Formula, Symmetry, Theory, Plasma frequency [eV]
GaPtCa2, "R3m, No. 160", ML-r2SCAN+rVV10, 4.44
Ir3Mn2Ca, "P4/mmm, No. 123", ML-r2SCAN meta-GGA, 4.10
TaRu3Ga2, P4/mmm, ML-r2SCAN meta-GGA, 4.66
Li3Mg2As, "R-3m, No. 166", ML-r2SCAN meta-GGA, 4.29
CuIn2Mn2Zr4Ca4, "P2, No. 3", ML-r2SCAN meta-GGA, 1.77
Au4Pd3Ca2, "Fmmm, No. 69", ML-r2SCAN meta-GGA, 4.29
PtCo2Ga2Zn6Al, "P3m1, No. 156", ML-r2SCAN meta-GGA, 4.07
Mg4Co2Cu9Rh9, P-1, ML-r2SCAN meta-GGA, 3.19
AgAu6Al, P4/mmm, ML-r2SCAN meta-GGA, 7.28
In4Au2Sc5, "Pbam, No. 55", ML-r2SCAN meta-GGA, 2.89
PtCoZn4La8Na2, "P1, No. 1", ML-r2SCAN meta-GGA, 1.74
Sn16V7Nb40Mg, "P-4m2, No. 115", ML-r2SCAN meta-GGA, 1.97
Al4FeSm, "P21/m, No. 11", ML-r2SCAN meta-GGA, 2.25
Zn6PdAuIn2, "Fm-3m, No. 225", ML-r2SCAN meta-GGA, 6.19
RhNiMnMo, "Pmmm, No. 47", ML-r2SCAN meta-GGA, 4.62
Au3GaAl4CaBa, "P-3m1, No. 164", ML-r2SCAN meta-GGA, 4.69
full-Heusler SnVCo2, -, ML-r2SCAN meta-GGA, 2.85
Au4MnHf, "P4/mmm, No. 123", ML-r2SCAN meta-GGA, 4.39
Zn2Cr3Sc2, "Pmmn, No. 59", ML-r2SCAN meta-GGA, 2.06
La2Mn2N5, I4/mmm, ML-r2SCAN meta-GGA, 2.79
Ti8SiSnSe2, "Immm, No. 71", ML-r2SCAN meta-GGA, 2.09
Pt2Ni4In2Al4Ti, "Cm, No. 8", ML-r2SCAN meta-GGA, 3.41
Rh2Ni9Ga6Mg3, "R-3m, No. 166", ML-r2SCAN meta-GGA, 3.96
Tb2Ir2Hg, Immm, ML-r2SCAN meta-GGA, 3.87
Ca8Y6Zn3Pd6, C2/m, ML-r2SCAN meta-GGA, 2.12
H6Ga2N, "Fm-3m, No. 225", ML-r2SCAN meta-GGA, 5.47
Sn4InAg3Ba2, "P-4m2, No. 115", ML-r2SCAN meta-GGA, 3.98
Sr4GaP2Rh6, "I-42m, No. 121", ML-r2SCAN meta-GGA, 2.68
Ir3PdAl4, P4/mmm, ML-r2SCAN meta-GGA, 4.87
Au2OsPd2, P4mm, ML-r2SCAN meta-GGA, 5.40
ScTiP2, R-3m, ML-r2SCAN meta-GGA, 4.39
MnFe2Al3, Pmmm, ML-r2SCAN meta-GGA, 2.68